(11$\bar{2}$0) Hf$_{8}$Zr$_{3}$Al$_{3}$Te$_{6}$N$_{4}$ surface (P3m1, No. 156) / ML-r2SCAN meta-GGA / surface energy σ: 1.15 J/m^2
Ba$_{24}$Mg$_{2}$NiPd$_{12}$Rh$_{3}$ (P4/mmm, No. 123) / ML-r2SCAN meta-GGA / estimated electronic band gap: 0.00 eV
Ibam SiSe2(010) on P-43m Cu3TaS4(110) / ML-r²SCAN+rVV10 with HSE06 band edges / band offset VBM(film) − VBM(substrate): -1.27 eV
ML MoSi$_{2}$N$_{4}$/niobium carbide (100) / ML-r²SCAN+rVV10 with HSE06 band edges (remark: this method failed a lab check) / φ$_{Bn}$: 0.05 eV
C$_{6}$H$_{12}$O$_{4}$S (P2$_{1}$, No. 4) / ML-r2SCAN meta-GGA / valence-band hole effective mass: 8.8 m0
Y$_{2}$Ag$_{2}$Ge$_{3}$As (P2/m, No. 10) / ML-HSE06 hybrid DFT / estimated electronic band gap: 0.00 eV
Cd$_{4}$Te$_{3}$S (Pmm2, No. 25), yttrium-on-cadmium substitution (YCd) / ML-r²SCAN+rVV10 with HSE06 band edges (remark: further charges may be stable) / (+/0) thermodynamic transition level above the valence band edge: 1.31 eV
melt-quenched amorphous Si$_{22.6}$Nb$_{9.2}$O$_{68.2}$ / ML-r²SCAN+rVV10 (remark: a learned potential made the glass) / per-atom formation energy: -2.92 eV atom⁻¹
(112) Ta$_{3}$W surface (Pmma, No. 51) / ML-r2SCAN meta-GGA / surface energy σ: 2.86 J/m^2
In(101) on MgSiN2(100) (β-NaFeO2 structure) / ML-r²SCAN+rVV10 with HSE06 band edges / φ$_{Bn}$: 3.08 eV
Sr$_{3}$Te$_{2}$S$_{9}$ (C2/c, No. 15), strontium diffusion via vacancies, ion charge: 2, path: the easiest / ML-HSE06 on a learned potential's paths / migration energy ΔE$_{m}$: 0.89 eV
TaUSe$_{4}$ (Cc, No. 9) / ML-HSE06 hybrid DFT / estimated electronic band gap: 0.06 eV
Sr$_{2}$YVO$_{6}$ (P2$_{1}$/c, No. 14), vanadium-on-yttrium antisite defect / ML-HSE06 hybrid DFT (remark: further charges may be stable) / (+/0) thermodynamic transition level above the valence band edge: 2.40 eV
Mg$_{15}$Ga (P$\bar{6}$m2, No. 187) / ML-r2SCAN meta-GGA / formation enthalpy: 0.01 eV atom⁻¹
Ag2BaSnTe4 (I-42m), (100) surface / ML-r2SCAN meta-GGA / ionization potential (IP): 5.12 eV
InGaGe$_{2}$PdPt (Pmma, No. 51) / ML-r2SCAN meta-GGA / bulk modulus B$_{0}$: 109 GPa